# Output of a DFT surrogate for known or invented materials (not simulated directly)

When SrCdCo4O8 (P1, triclinic) is calculated with ML-r²SCAN, the optical permittivity ε_opt is 5.85.

We ran ML-r²SCAN on AuTaO4 (P-3m1) and found that its electronic contribution to the dielectric constant from r2SCAN is 4.83.

We ran ML-r²SCAN on Tl3Ta3Mo13S32 (P-6, hexagonal) and found that its electronic contribution to the dielectric constant from r2SCAN is 9.2.

When BaGaTi2O6 (C2/m, monoclinic) is calculated with ML-r²SCAN, the electronic contribution to the dielectric constant from r2SCAN is 5.02.